# Surrogate-model predictions for known or invented materials (not simulated directly)

ML-r2SCAN+rVV10 gives Tl(0001) bonded to rock salt-structured BaO(110) (remark: this method failed a lab check) a work of separation W_sep of 0.8 J/m^2.